CaLaMnSbTe6 (Pc, No. 7) / ML-r2SCAN+U / E_f: -0.99 eV per atom
ZrPt3 on a BeTe(110) substrate / ML-r2SCAN / interface energy: 1.09 J m-2
CrO2(100) (P4_2/mnm) on ScAlN2(010) (Pmc2_1) [wurtzite (10-10)] / ML-r2SCAN+rVV10 with HSE06 band edges (remark: this method failed a lab check) / n-type barrier height: 3.33 eV
Al4Bi3As (I-42m) / ML-r2SCAN+rVV10 / bulk modulus B: 53 GPa
CsBC4O8 (Cmcm) / ML-HSE06 / estimated E_g: 5.30 eV
monolayer PtTe2 on Cd(10-10) / ML-r2SCAN+rVV10 / work of adhesion W_adh for rigid separation: 0.52 J m-2
R-3m CaCN2(01-12) on Pnma CsPbBr3(010) / ML-r2SCAN+rVV10 with HSE06 band edges / VBM of CaCN2 relative to CsPbBr3: -0.54 eV
AlAs(110) (F-43m) with a Ba2ZrO4(001) (I4/mmm) overlayer / ML-r2SCAN+rVV10 with HSE06 band edges / VBM of Ba2ZrO4 relative to AlAs: -1.84 eV
Mg2NdNbN4 (Pmn2_1, No. 31) / ML-r2SCAN / shear modulus μ: 45.8 GPa
a-Hf0.9Lu0.1O1.95 on an InGaAs2 substrate / ML-r2SCAN with hybrid band edges (remark: a learned potential made the glass; this method failed a lab check) / electron injection barrier: 2.89 eV
Rb3La2AuS4(10-11) (R-3m, No. 166), from the bulk band edges / ML-r2SCAN / ionization potential: 3.79 eV
Ge7Si9 (Pm, No. 6), Ni(Ge) center / ML-r2SCAN with HSE06 band edges (remark: further charges may be stable) / (−/0) acceptor level above the valence band: 0.38 eV